ML-r2SCAN gives CaMg3(PtO3)4 in R32 a largest shear piezoelectric modulus d of 4.1 pC/N.
ML-r2SCAN+U and HSE06 predicts that PdP2MnO6 in R3 has a largest shear piezoelectric modulus d of 8.6 pC/N.
ML-r2SCAN gives Ba3Al3NbSi2O14 in P321 a largest shear piezoelectric modulus d of 10.4 pC/N.
ML-r2SCAN gives CdHfO2S in P4mm a largest shear piezoelectric modulus d of 11.5 pC/N.
ML-r2SCAN and PBEsol+U predicts that Ca6Co(BN2)2N3 in P21212 has a largest shear piezoelectric modulus d of 15.3 pC/N.
ML-r2SCAN+rVV10 and r2SCAN predicts that WSeS in R3m has a largest shear piezoelectric modulus d of 3.8 pC/N.
ML-r2SCAN+U and HSE06 gives Sr3Ag2HfO9 in C2 a largest shear piezoelectric modulus d of 16.6 pC/N.
ML-r2SCAN gives KNiP3O9 in P-6c2 a largest shear piezoelectric modulus d of 1.12 pC/N.
ML-r2SCAN gives CaCo2F8 in I422 a largest shear piezoelectric modulus d of 1.88 pC/N.
ML-r2SCAN gives LaCoCO in P63mc a largest shear piezoelectric modulus d of 20.2 pC/N.
ML-r2SCAN gives BaSr2Al5As2O14F3 in P3 a largest shear piezoelectric modulus d of 9.5 pC/N.
ML-r2SCAN+rVV10 and r2SCAN predicts that BeAl2Te4 in I-42m has a largest shear piezoelectric modulus d of 2.75 pC/N.